Estimates from a network trained on simulations for materials that may not exist.

With ML-RPBE, we obtain for the (100) surface of Mg3InBi (Cmcm) a ΔE_S (RPBE) of -1.51 eV.
With ML-r2SCAN+rVV10, we obtain for C26H22N4O6 (P-1) a bulk modulus K of 15.0 GPa.
Calculations on amorphous Si53Hf47 oxide with ML-r2SCAN with HSE06's shift (remark: a learned potential made the glass; this method failed a lab check) yield a predicted optical band gap Eg from the Tauc plot of 6.03 eV.
Calculations on Ni6GeSe2 (I4mm) with ML-r2SCAN yield a predicted Eg of 0.00 eV.
With ML-r2SCAN with HSE06 band edges, we obtain for Ni_Ba in Sr3Ba2Sb4 (P21/c) (growth conditions most conducive to defect formation) (remark: further charges may be stable) a defect formation energy at mid-gap of 2.17 eV.
With ML-r2SCAN, we obtain for Os2NBr8 (C2/m) a bulk modulus K of 11.6 GPa.
With ML-PBEsol + SOC, we obtain for Ni2Zn2Ti3Y2Ge5 (P1) a resistivity ρ at 300 K of 108 uOhm cm.
Calculations on Pd9Cr2V (P4/mmm) with ML-r2SCAN, quasi-harmonic to first order yield an average linear CTE at 300 K (r2SCAN) of 12.2 10⁻⁶/K.
Calculations on Rh2P (110) covered by YVO4 (100) with ML-r2SCAN+rVV10 (remark: this method failed a lab check) yield a work of separation per unit area of 1.06 J m⁻².
With ML-HSE06, on the structure from r2SCAN, we obtain for TiSbSmO6 (Pc) an electronic contribution to the dielectric constant of 4.42.
Calculations on the BaTiO3/Ba0.5Ca0.5HfO3 heterojunction grown on K0.5Ag0.5NbO3(001) with an ML model of a dielectric-dependent hybrid + SOC (remark: this method failed a lab check) yield a conduction band offset Ec(second layer) − Ec(first layer) of 2.07 eV.
With ML-r2SCAN+rVV10, we obtain for single-layer WS2 on a VN (100) electrode a work per unit area to rigidly separate the interface of 0.57 J m⁻².